Estimated by a model fitted to DFT

formula  space group  system  method  remark  result
orthorhombic Si2N2O  -  nearest-neighbour pair of substitutional Cl on the O site and a single Cu atom replacing Si  ML-HSE06  shallow levels aren't counted  0/-1 charge-state transition energy above the VBM 1.9 eV
ZrN  Fm-3m  hydrogen migration by the vacancy mechanism, rock-salt, on N's site, paired with a vacancy of N  surrogate r2SCAN  -  migration enthalpy 2.36 eV
β-Si3N4  -  vacancy of N next to interstitial Li  ML-HSE06  -  neutral-state association energy 4.19 eV
rock-salt MgO  -  complex of a C_O substitution and the Mg vacancy  ML-predicted HSE06  -  energy gain upon C_O(0) + v_Mg(-2) → C_O–v_Mg(-2) 0.58 eV
NiSi2  -  Se_Si with a neighbouring V_Si, fluorite-type  surrogate r2SCAN  -  rate-limiting migration barrier 1.64 eV
theta-Al2O3  C2/m  Ba on Al's site next to Se on O's site  surrogate HSE06  -  fixed-charge binding energy (q = +2) 2.15 eV
tetragonal SrTiO3  -  Hf at a Sr site paired with W replacing a Sr atom  surrogate HSE06  -  binding energy when E_F lies at the conduction band's bottom 0.4 eV
bulk hexagonal BN  -  Se_N-Li_i complex  estimated HSE06  -  E_B (neutral) 2.51 eV
GaSb  -  Ni atom at an interstitial site in charge state +2, zinc-blende  surrogate r2SCAN  -  energy barrier for diffusion (excluding formation) 0.55 eV
AlN  -  mobile interstitial Sb with charge 0, wurtzite  ML-estimated r2SCAN  -  activation energy for migration 1.36 eV
Y2O3  -  N_i [-1], bixbyite  estimated HSE06  -  rate-limiting migration barrier 1.7 eV
ceria (CeO2)  Fm-3m  nearest-neighbor pair of the O vacancy and Y in place of one Ce atom  ML-HSE06  -  binding energy (positive if they attract) (Y_Ce(-1) + v_O(+2) → Y_Ce–v_O(+1)) 0.6 eV